Estimates, from a fitted model

Each compound, then its ML-estimated fundamental band gap [eV]
NdCeS3, 1.3
Ba3SmNb3O12, 4.0
RhP4, 0.43
Nd0.1Yb1.9Si2O7 (C2/m), 4.2
LaIn2Ge4Ir4, 0.21
NaSmZn3Bi12Se23, 0.78
Cs2Y2Ti3O10, 3.4
NaRhS2, 1.2